Machine-learning estimates, not calculations

estimated r2SCAN+rVV10 predicts that Sr$_2$PdO$_3$(001) covered by InN(10-10) has a work of separation of 1.2 J/m².

estimated r2SCAN+rVV10 predicts that CaMg$_2$As$_2$(10-11) covered by Au(111) (remark: this method failed a lab check: work of separation) has a work of separation of 1.2 J/m².

estimated r2SCAN+rVV10 predicts that a film of Au(001) on Ti-terminated orthorhombic perovskite-structured CaTiO$_3$(010) (remark: this method failed a lab check: a work of adhesion's change between two substrates) has a work of separation of 0.9 J/m².

estimated r2SCAN+rVV10 gives RuTe$_2$(100) covered by YGe$_3$(010) (remark: this method failed a lab check: work of separation) a work of separation of 1.8 J/m².

estimated r2SCAN+rVV10 predicts that Zn(0001) covered by BaMoO$_3$(111) has a work of separation of 2 J/m².

estimated r2SCAN+rVV10 gives Pm-3n Mo3Ga(111) on Imm2 Cu2GeTe3(101) a work of separation of 3.3 J/m².

estimated r2SCAN+rVV10 gives I4/mmm BaO2(001) on I4/mmm K2UO4(001) a work of separation of 0.3 J/m².

estimated r2SCAN+rVV10 gives Hf(0001) on LiGaO2(100) (β-NaFeO2 structure) (remark: this method failed a lab check: a work of adhesion's change between two substrates) a work of separation of 2.7 J/m².

estimated r2SCAN+rVV10 gives cubic ZnS(111)A covered by HfSe$_2$(0001) a work of separation of 0.3 J/m².

estimated r2SCAN+rVV10 gives fcc Co(100) covered by LaB$_6$(111) a work of separation of 2.7 J/m².

estimated r2SCAN+rVV10 predicts that C2/m Ni3Sn4(20-1) on P-3m1 Co2AlSi2(0001) has a work of separation of 2.6 J/m².

estimated r2SCAN+rVV10 predicts that CaAl$_4$O$_7$(110) covered by ThN(100) (remark: this method failed a lab check: work of separation) has a work of separation of 2.2 J/m².

estimated r2SCAN+rVV10 predicts that Ir$_3$Ge$_7$(100) covered by Cu(111) has a work of separation of 2.4 J/m².

estimated r2SCAN+rVV10 predicts that F-43m AlAs(111)A on Pnnm RuAs2(010) has a work of separation of 1.1 J/m².

estimated r2SCAN+rVV10 gives Ir(110) covered by Au(110) a work of separation of 3.3 J/m².

estimated r2SCAN+rVV10 gives Se(10-10) covered by Ta$_2$N(10-10) (remark: this method failed a lab check: work of separation) a work of separation of 3.2 J/m².